formula, space group, system, method, remark, result
"TiOs on a Si(001) substrate, with Ca segregated at the interface", -, -, ML-r2SCAN, -, specific interface energy γi 0.97 J m⁻²
H₃₇C₂₆S₈N₅, P3m1, -, ML-r2SCAN+rVV10, -, predicted band gap 2.14 eV
a-Zn₁₈.₈W₈.₁Si₇.₄Ge₂.₆O₆₃.₁, -, -, ML-r2SCAN+rVV10, a learned potential made the glass, formation energy -2.12 eV atom⁻¹
PdLa₂, Fm3̄m, -, ML-r2SCAN, -, bulk modulus 45.8 GPa
Al₃YCaO₇, Cmm2, -, ML-r2SCAN, -, CBM effective mass 0.48 m0
Ru₇BiGa₂Nd₂, C2, -, ML-r2SCAN, -, unscreened plasma frequency 2.65 eV
Ru(0001)/Mo-terminated Mo₂B(001) stack, -, -, ML-r2SCAN+rVV10, this method failed a lab check, work of separation (WoS) 5.77 J m⁻²
Ga₄Au₄K, P4₂/nmc, (101) surface, ML-r2SCAN+rVV10, -, WF 3.47 eV
InCa₂Si₂N₅, I4/mmm, (103) surface, ML-r2SCAN, -, ionization energy 3.66 eV
ZnTa₆Tm₃CN₃, Pca2₁, -, ML-r2SCAN, -, shear elastic modulus 108 GPa
"gold-nickel-phosphorus amorphous alloy (56 at.% Au, 24 at.% Ni and 20 at.% P)", -, -, ML-r2SCAN, a learned potential made the glass, formation energy -0.06 eV atom⁻¹
Sr₂GeSe₄, Ama2, -, ML-r2SCAN+rVV10, -, CBM effective mass 0.51 m0
ZnO/In₀.₂₅Al₀.₆₈₇₅Ga₀.₀₆₂₅N on a (0001) GaN substrate, -, -, ML-HSE06 with spin–orbit coupling, this method failed a lab check, valence band discontinuity ΔEv (positive if higher in ZnO) 0.27 eV
Lu₃Si₅ on an In₂AsP(110) substrate, -, -, ML-r2SCAN, -, specific interface energy γi 0.01 J m⁻²
CuCeCs₂F₆, Fm3̄m, -, ML-r2SCAN+U, -, bulk modulus 49.4 GPa
Cr, Im-3m, dilute Ge solute, ML-r2SCAN, -, E_sol relative to the pure solute element 0.01 eV
ThMnBa₃S₆, R3̄c, -, ML-r2SCAN+rVV10, -, hole effective mass 3.8 m0
Cd₄Mg₁₁GeTe₁₆, I4̄2m, -, ML-r2SCAN, -, electronic part of the relative permittivity at the r²SCAN level 5.93
Ge3Mo on amorphous Al2O3, -, -, ML-r2SCAN, a learned potential made the glass; this method failed a lab check, effective metal work function 4.27 eV
GaP(110) with a Nb₆C₅(111̄) overlayer, -, -, ML-r2SCAN+rVV10 with HSE06 band edges, this method failed a lab check, n-type Schottky barrier height 1.25 eV
In₀.₁₈₇₅Al₀.₁₂₅Ga₀.₆₈₇₅As/In₀.₁₈₇₅Ga₀.₈₁₂₅As₀.₇₅Sb₀.₂₅ on a (001) GaAs₀.₃₁₂₅P₀.₆₈₇₅ substrate, -, -, ML-HSE06 with spin–orbit coupling, this method failed a lab check, conduction band discontinuity ΔEc (positive if higher in In₀.₁₈₇₅Ga₀.₈₁₂₅As₀.₇₅Sb₀.₂₅) -0.12 eV
MgBaSiO₄, P6₃, -, ML-r2SCAN, -, shear elastic modulus 36.8 GPa
PbRb₂Br₆, Fm3̄m, -, ML-r2SCAN+rVV10, -, CBM effective mass 0.263 m0
PbS, P3̄m1, "Pb and S on each other's sites, charge: 0", ML-r2SCAN+rVV10, -, formation energy of a close antisite pair 3.91 eV